Machine-learning estimates, not calculations

Calculations on a TiSi2(010) [Cmcm]/Cu(111) junction with ML-estimated r2SCAN+rVV10 yield a work of separation of 3.19 J/m².

Calculations on a TaO2(100)/Ba3V2O8(0001) junction with ML-estimated r2SCAN+rVV10 (remark: this method failed a lab check: work of separation) yield a work of separation of 0.45 J/m².